ML estimates for real and hypothetical materials (not simulated directly)

Q: What does ML-r2SCAN+rVV10 with HSE06 band edges give for the I4/mmm CaO2(001)/Fm-3m CrN(100) interface?
A: The valence band step from the substrate to the film is -1.32 eV.

Task: estimate the ML-r2SCAN+rVV10 with HSE06 band edges result for the Fm-3m SrF2(111)/I4/mmm La2O2Te(101) interface.
Answer: valence band step from the substrate to the film -6.17 eV

Task: estimate the ML-r2SCAN+rVV10 with HSE06 band edges result for the R-3m Ba3V2O8(01-15)/I-42d CuGaS2(101) interface.
Answer: valence band step from the substrate to the film -3.01 eV

Task: estimate the ML-r2SCAN+rVV10 with HSE06 band edges result for Fm-3m BaS(100) on P21/c TaON(100).
Answer: valence band step from the substrate to the film 1.39 eV

Task: estimate the ML-r2SCAN+rVV10 with HSE06 band edges result for Pa-3 MgSe2(100) on P63/mmc MoSe2(0001).
Answer: valence band step from the substrate to the film -0.52 eV

Task: estimate the ML-r2SCAN+rVV10 with HSE06 band edges result for Pm-3m RbHgF3(110) on P42/nmc ZrO2(101).
Answer: valence band step from the substrate to the film 0.15 eV

Task: estimate the ML-r2SCAN+rVV10 with HSE06 band edges result for Pnma LaGaO3(100) on P63/mmc MoTe2(0001).
Answer: valence band step from the substrate to the film -2.35 eV

Q: What does ML-r2SCAN+rVV10 with HSE06 band edges give for the Fd-3m ZnGa2O4(100)/P3221 SiO2(10-10) interface?
A: The valence band step from the substrate to the film is 0.45 eV.

Task: estimate the ML-r2SCAN+rVV10 with HSE06 band edges result for the Pnma CaTiO3(010)/P42/mnm MgH2(110) interface.
Answer: valence band step from the substrate to the film -1.03 eV

Q: What does ML-r2SCAN+rVV10 with HSE06 band edges give for the I4/m Ga2Te5(101)/I4mm BaSrTi2O6(100) [perovskite (110)] interface?
A: The valence band step from the substrate to the film is 2.62 eV.

Task: estimate the ML-r2SCAN+rVV10 with HSE06 band edges result for the I4/mmm BaO2(001)/F-43m GaN(110) interface.
Answer: valence band step from the substrate to the film -0.59 eV

Task: estimate the ML-r2SCAN+rVV10 with HSE06 band edges result for the P6/mmm Li3N(10-10)/P63/mmc InSe(0001) interface.
Answer: valence band step from the substrate to the film 0.95 eV

Q: What does ML-r2SCAN+rVV10 with HSE06 band edges give for the Pnma BaSi2O5(100)/P42/mnm TiO2(100) interface?
A: The valence band step from the substrate to the film is 1.59 eV.

Task: estimate the ML-r2SCAN+rVV10 with HSE06 band edges result for the I4/mmm Bi2O2Se(112)/Fm-3m LiBr(100) interface.
Answer: valence band step from the substrate to the film 1.11 eV

Q: What does ML-r2SCAN+rVV10 with HSE06 band edges give for the R-3c Al6Ge5(10-11)/Pmc21 AlInN2(010) [wurtzite (10-10)] interface?
A: The valence band step from the substrate to the film is 1.83 eV.

Task: estimate the ML-r2SCAN+rVV10 with HSE06 band edges result for the P-3m1 Ce2N2Se(01-11)/Fd-3m Si(100) interface, fit 2.
Answer: valence band step from the substrate to the film -0.64 eV